Learned estimates of DFT results (not calculations)

We ran ML-r2SCAN+rVV10 on bcc Ta(110) on top of cubic YP(100) (remark: this method failed a lab check) and found that its work of separation W_sep is 2.57 J/m2.